Estimated by a model fitted to DFT

| Formula | Symmetry | System | Method | Remark | Result |
|---|---|---|---|---|---|
| theta-alumina | C2/m, monoclinic | (Fe_{i} + Hf_{Al}) complex | ML-predicted HSE06 | shallow levels aren't counted | (2+/+) double donor level above the valence band 3.46 eV |
| monoclinic hafnium oxide | P2_1/c, monoclinic | (Co_{i} + Ti_{Hf}) complex | surrogate HSE06 | - | complex binding energy (positive if bound) for Ti_{Hf}^{0} + Co_{i}^{2+} -> (Ti_{Hf}–Co_{i})^{2+} 0.31 eV |
| 4H-silicon carbide | - | nitrogen diffusing interstitially, q=-3 | surrogate r2SCAN | - | migration barrier 2.57 eV |
| zinc-blende gallium arsenide | - | (Cu_{i} + C_{As}) complex | ML-estimated HSE06 | - | complex binding energy (positive if bound) for neutral pair from neutral constituents 1.88 eV |
| monoclinic zirconia | - | zirconium-vacancy-assisted migration of zirconium-site aluminum, q=-5 | ML-estimated r2SCAN | - | migration barrier 2.2 eV |
| wurtzite GaN | P63mc | Br on N's site next to Nb on Ga's site | ML-estimated HSE06 | - | complex binding energy (positive if bound) for Br_{N}^{2+} + Nb_{Ga}^{+} -> (Br_{N}–Nb_{Ga})^{3+} -0.72 eV |
| alpha-quartz silica | P3_221, trigonal | (Fe_{i} + V_{Si}) complex | ML-HSE06 | shallow levels aren't counted | (3-/4-) transition level above the valence band 7.35 eV |
| diamond cubic silicon | - | (Mn_{i} + C_{Si}) complex | estimated HSE06 | shallow levels aren't counted | (+/0) donor level above the valence band 0.84 eV |
| β-gallium oxide | - | tungsten diffusing interstitially, q=+2 | ML-estimated r2SCAN | - | migration barrier 1.38 eV |
| tetragonal strontium titanate | - | (Nb_{Sr} + Ga_{Sr}) complex | ML-predicted HSE06 | shallow levels aren't counted | (3+/2+) triple donor level above the valence band 2.77 eV |
| rutile titanium dioxide | - | oxygen-vacancy-assisted migration of oxygen-site fluorine, q=+1 | ML-estimated HSE06 | - | migration barrier 2.09 eV |
| HfSiO4 | I41/amd | Sn on Hf's site next to Zn on Si's site | estimated HSE06 | - | complex binding energy (positive if bound) for Sn_{Hf}^{0} + Zn_{Si}^{+} -> (Sn_{Hf}–Zn_{Si})^{+} 0.31 eV |